Surrogate-model predictions

Ge, vacancy-assisted Te on Ge sites (with V_Ge) with charge 0, diamond-cubic / estimated r2SCAN / migration barrier 1.3 eV
MgO (Fm-3m), diffusing Mn interstitials carrying total charge +1, rock-salt / ML-predicted r2SCAN / migration enthalpy 0.43 eV
2H-WS2 (P63/mmc), Re on W's site next to Sc on W's site / estimated HSE06 / neutral-state association energy 1.63 eV
diamond cubic Si (Fd-3m), Ga_Si-Ni_Si complex / ML-HSE06 (remark: shallow levels aren't counted) / +1/0 charge-state transition energy above the VBM 0.41 eV
TiC, vacancy-assisted Ge on C sites (with V_C), rock-salt / ML-r2SCAN / diffusion barrier 4.59 eV
monoclinic ZrO2, interstitial Cl and Ge at a site normally held by Zr on neighbouring sites / ML-estimated HSE06 / binding energy of the +2 complex 0.66 eV
wurtzite AlN, B on Al's site next to interstitial Cr / ML-HSE06 (remark: shallow levels aren't counted) / +1/0 level, VBM-referenced 3.66 eV
rutile SnO2, W at a Sn site beside Nb at a Sn site / ML-HSE06 / binding energy in the neutral charge state 0.22 eV
theta-Al2O3, interstitial F next to interstitial O / ML-estimated HSE06 (remark: shallow levels aren't counted) / transition level for 0/-1 relative to the VBM 1.9 eV
m-HfO2, Se-on-O substitution as a nearest neighbour of Li at an interstitial site / estimated HSE06 / association energy for Se_O(+2) + Li_i(+1) → Se_O–Li_i(+3) -0.17 eV
rutile TiO2 (P42/mnm), nearest-neighbour pair of Cu on the Ti sublattice and S occupying one O site / ML-estimated HSE06 / binding energy, neutral complex from neutral partners 2.56 eV
β-Si3N4 (P63/m), complex of Ga at a N site and substitutional Ti on the Si sublattice / ML-predicted HSE06 / binding energy (positive if they attract) (Ga_N(-2) + Ti_Si(-2) → Ga_N–Ti_Si(-4)) -0.87 eV
ZrSiO4 (I41/amd), Nb_Zr-P_Si complex / ML-estimated HSE06 (remark: shallow levels aren't counted) / thermodynamic charge transition level (-1/-2) from the valence band 5.92 eV
HfZrO4 (Pc), nearest-neighbor pair of a vacancy on the hafnium site and beryllium in place of one hafnium atom, an ordered alloy / ML-predicted HSE06 / binding energy for Be_Hf(-2) + v_Hf(0) → Be_Hf–v_Hf(-2) 1.17 eV
4H-SiC, Al on the Si sublattice next to F on the C sublattice / ML-HSE06 / binding energy at E_F = the valence band's top 2.13 eV
α-quartz SiO2, F on O's site next to interstitial K / ML-predicted HSE06 / defect-pair binding energy for F_O(-1) + K_i(+1) → F_O–K_i(0) 1.78 eV
wurtzite GaN (P63mc), one Nb atom in place of a host Ga atom in the first coordination shell of As substituting for N / ML-estimated HSE06 / reaction energy gain for As_N(0) + Nb_Ga(+1) → As_N–Nb_Ga(+1) 0.36 eV
zinc-blende GaAs, vacancy-mediated S_As (V_As partner) [0] / estimated HSE06 / activation energy for migration 2.6 eV
CaF2 (Fm-3m), interstitially diffusing O in charge state +2, fluorite-type / estimated r2SCAN / migration barrier 0.89 eV
zinc-blende SiGe (F-43m), Si substituting for Ge next to Mn occupying one Si site, an ordered alloy / ML-predicted HSE06 (remark: shallow levels aren't counted) / ε(0/-1) above the valence band maximum 0.6 eV
cubic Y2O3, single Mn interstitial with substitutional Hf on the Y site as its nearest neighbour / estimated HSE06 (remark: shallow levels aren't counted) / transition level above valence band (+2/+1) 3.34 eV
SnO (P4/nmm), vanadium migration by the interstitial mechanism, tetragonal, charge +1 / ML-estimated DFT-HSE06 / migration barrier 0.86 eV
cuprite Cu2O, first-neighbour pair formed by Cl on the O sublattice and Cl on the O sublattice / ML-HSE06 / binding energy (Fermi level at the conduction band's bottom) -0.42 eV
BN (F-43m), La migration by the interstitial mechanism, zinc-blende, charge +3 / ML-predicted r2SCAN / migration barrier 3.07 eV
LiTaO3 (R3c), Pd migration by the interstitial mechanism, rhombohedral, charge 0 / estimated r2SCAN / kinetic barrier to long-range diffusion 0.8 eV
ZnTe (F-43m), Hf on Zn's site next to Hf on Zn's site / surrogate HSE06 / complex binding energy for total charge 0 0.45 eV
zinc-blende AlAs, Re at a site normally held by Al as a nearest neighbour of Cd at a site normally held by Al / ML-predicted HSE06 / binding energy of the -1 complex 0.11 eV
InP (F-43m), substitutional Nb on the In sublattice diffusing with a In vacancy carrying total charge -1, zinc-blende / ML-predicted r2SCAN / hopping barrier for long-range diffusion 1.79 eV
InGaZnO4 (P2/m), single N atom replacing O and the K interstitial on neighbouring sites, an ordered alloy / ML-HSE06 (remark: shallow levels aren't counted) / thermodynamic +5/+1 level above the valence band 0.69 eV
CuAu-type InGaAs2, O on As's site next to interstitial Li, an ordered alloy / estimated HSE06 / complex binding energy with E_F at mid-gap -0.21 eV
Ir (Fm-3m), vacancy-mediated Ag diffusion, fcc, on Ir's site, paired with a vacancy of Ir / estimated r2SCAN / activation energy for migration 2.47 eV
diamond (C), interstitial H atom paired with the Cu interstitial at nearest-neighbour distance / ML-predicted HSE06 / fixed-charge binding energy for Cu_i(+1) + H_i(0) → Cu_i–H_i(+1) 0.64 eV